Estimated by a model fitted to DFT

Compound  Space group  Case  Method  Result
4H-SiC  P63mc  In on Si's site next to Pt on C's site  ML-predicted HSE06  binding energy (positive if they attract) (between neutral defects) 2.25 eV
monoclinic HfO2  P21/c  Hf on O's site next to Ti on Hf's site  surrogate HSE06  binding energy (positive if they attract) (Hf_O(-2) + Ti_Hf(-1) → Hf_O–Ti_Hf(-3)) 0.84 eV
wurtzite GaN  -  nearest-neighbor In_Ga–V_N pair  surrogate HSE06  binding energy (positive if they attract) (Fermi level at mid-gap) 0.57 eV
beta-Ga2O3  -  nearest-neighbor Cl_O–Y_Ga pair  ML-predicted HSE06  binding energy (positive if they attract) (Cl_O(+1) + Y_Ga(0) → Cl_O–Y_Ga(+1)) -0.15 eV
alpha-quartz SiO2  P3_221  nearest-neighbor Li_Si–Sc_Si pair  surrogate HSE06  binding energy (positive if they attract) (Li_Si(-3) + Sc_Si(-1) → Li_Si–Sc_Si(-4)) -2.01 eV